Estimated by a model fitted to DFT

Calculations on MgSb2O6(101) grown on Ag2GeO3(010) with surrogate r2SCAN+rVV10 yield an ideal work of separation (W_sep) of 1.56 J/m^2.